{"compound": "a-Se50As33Te17", "method": "ML-r2SCAN+rVV10", "remark": "a learned potential made the glass", "material density [g/cm³]": 4.70}
{"compound": "a-Hf0.54Si0.46O1.85N0.1", "method": "ML-r2SCAN+rVV10", "remark": "a learned potential made the glass", "material density [g/cm³]": 6.09}
{"compound": "amorphous Sn64Ga23Zr13 oxide", "method": "ML-r2SCAN+rVV10", "remark": "a learned potential made the glass", "material density [g/cm³]": 6.19}
{"compound": "a-TiO2-La2O3-HfO2 (22.7 mol% La2O3 and 22.1 mol% HfO2, balance TiO2)", "method": "ML-r2SCAN+rVV10", "remark": "a learned potential made the glass", "material density [g/cm³]": 5.92}
{"compound": "a-Ge44Te21Sb18Se17", "method": "ML-r2SCAN+rVV10", "remark": "a learned potential made the glass", "material density [g/cm³]": 5.39}
{"compound": "amorphous ZrO2/SnO2-doped Bi2O3 (12.3 mol% ZrO2 and 12.3 mol% SnO2)", "method": "ML-r2SCAN+rVV10", "remark": "a learned potential made the glass", "material density [g/cm³]": 8.03}
{"compound": "amorphous Hf50Si36Zr14 oxynitride with 28% N", "method": "ML-r2SCAN+rVV10", "remark": "a learned potential made the glass", "material density [g/cm³]": 6.73}
{"compound": "amorphous Ge36Ga4Se33Te27", "method": "ML-r2SCAN+rVV10", "remark": "a learned potential made the glass", "material density [g/cm³]": 4.93}